Q: What does ML-HSE06 + SOC give for the junction between ZnSe0.875Te0.125 and Zn0.4375Mg0.5625S, strained to InAs (110) (remark: this method failed a lab check)?
A: The conduction band offset ΔEc (positive if lower in the first layer) is 0.40 eV.

Task: estimate the ML-r²SCAN+rVV10 result for the monoclinic tungsten trioxide-type WO3(010)/Al(111) interface (remark: this method failed a lab check).
Answer: ideal work of separation (W_sep) 1.34 J/m^2